# Approximate values from a learned model for materials that may not exist (not simulated directly)

ML-r2SCAN with HSE06 band edges run on Hf3GeO8 [I-42m], Nb_Hf center, at the chemical potential limit most favorable to the defect (remark: further charges may be stable) finished: formation energy ΔE_f with the Fermi level at the center of the bandgap = 0.68 eV
ML-r²SCAN run on Sr12ErCo3SnPd4 [Pmm2] finished: Drude plasma energy ħΩ_p = 1.31 eV